Surrogate-model predictions

[ML-HSE06 hybrid DFT] monoclinic hafnium oxide (P21/c), Lu-B pair (LuHf–BHf) (remark: shallow levels aren't counted): transition level (0/2-) above Ev = 1.36 eV